{"formula": "HgB4As4S", "sg": "#160", "xc": "ML-DFT (r2SCAN)", "hole mass (along c) [m_e]": 2.18}
{"formula": "FrAgF2", "sg": "I-42d", "xc": "ML-DFT (r2SCAN)", "hole mass (along c) [m_e]": 2.53}
{"formula": "HfGa2Se3S", "sg": "#194", "xc": "ML-r2SCAN+rVV10", "hole mass (along c) [m_e]": 0.68}
{"formula": "Ba2GeS4", "sg": "#62", "xc": "ML-r2SCAN+rVV10", "hole mass (along c) [m_e]": 2.48}
{"formula": "NaLi2Fe2AtO8", "sg": "#2", "xc": "ML-DFT (r2SCAN)", "hole mass (along c) [m_e]": 7.3}
{"formula": "Ba5As3H", "sg": "#193", "xc": "ML-r2SCAN+rVV10", "hole mass (along c) [m_e]": 0.228}
{"formula": "AlPSe4", "sg": "P-42c", "xc": "ML-r2SCAN+rVV10", "hole mass (along c) [m_e]": 0.94}
{"formula": "Ba5Lu8Zn4O21", "sg": "I4/m", "xc": "ML-DFT (r2SCAN)", "hole mass (along c) [m_e]": 1.17}
{"formula": "BeZnB4H16", "sg": "#98", "xc": "ML-DFT (r2SCAN)", "hole mass (along c) [m_e]": 2.56}
{"formula": "Cu2SiSeS2", "sg": "Imm2", "xc": "ML-DFT (r2SCAN)", "hole mass (along c) [m_e]": 1.16}
{"formula": "KPrO2", "sg": "Fdd2", "xc": "ML-r2SCAN+rVV10", "hole mass (along c) [m_e]": 6.7}
{"formula": "NaRbCu2Cl6", "sg": "#146", "xc": "ML-r2SCAN+rVV10", "hole mass (along c) [m_e]": 2.90}